Machine-learning estimates for real and hypothetical materials

Calculations on La3Ge8P6Rh15 (P321, trigonal) with ML-r2SCAN yield an imaginary part of the dielectric constant due to interband transitions at 0.75 eV of 31.1.